Machine-learning estimates, not calculations

Task: estimate the ML-estimated r2SCAN+rVV10 result for P-6m2 WC(11-20) on P4/nmm InBi(102).
Answer: work of separation (WoS) 2.15 J m⁻²

Task: estimate the ML-estimated r2SCAN+rVV10 result for a NiB(010)/MgGeP$_{2}$(100) junction (remark: this method failed a lab check: work of separation).
Answer: work of separation (WoS) 1.75 J m⁻²

Task: estimate the ML-estimated r2SCAN+rVV10 result for a LuIr$_{2}$(110)/CaTiO$_{3}$(001) junction (remark: this method failed a lab check: work of separation).
Answer: work of separation (WoS) 2.44 J m⁻²

Task: estimate the ML-estimated r2SCAN+rVV10 result for a Pd(100)/Bi$_{2}$O$_{2}$Te(112) junction (remark: this method failed a lab check: work of separation).
Answer: work of separation (WoS) 2.03 J m⁻²